* amorphous Sr–Si–Al–O (20.5 at.% Sr, 11.3 at.% Si, 10 at.% Al and 58.2 at.% O): ML-DFT-HSE06 (remark: a learned potential made the glass) estimated band gap including tail states 5.03 eV
* intermetallic YMnCo4(11-20) surface (P6_3mc, #186): ML-DFT-r2SCAN work function 3.72 eV
* beryllium mercury sulfide (BeHg2S3) (Imm2, #44), antisite Be on the Hg sublattice (BeHg), optimal growth conditions for forming the defect: ML-r²SCAN+rVV10 with HSE06 band edges (remark: further charges may be stable) formation energy (EF = Eg/2) 0.10 eV
* intermetallic HfFe6Co5(1 0 0) surface (Pca2_1, #29): ML-RPBE E_ads(H) from RPBE -0.60 eV
* MoOs in contact with a-HfSiO4: ML-DFT-r2SCAN (remark: a learned potential made the glass) ideal work of separation with unrelaxed surfaces 1.69 J m⁻²
* intermetallic Pt2Nb3(1 1 0) surface (I4/mmm, #139): ML-DFT-r2SCAN E_surf 2.10 J m⁻²
* Fm-3m MgO (100)/P2/c ScNbO4 (010) heterostructure: ML-r²SCAN+rVV10 with HSE06 band edges valence band discontinuity ΔEv (positive if higher in MgO) 0.80 eV
* GaP/In0.125Al0.4375Ga0.4375P on ZnSe(001): ML-HSE06 + spin-orbit coupling (remark: this method failed a lab check) conduction band discontinuity ΔEc (positive if higher in In0.125Al0.4375Ga0.4375P) -0.04 eV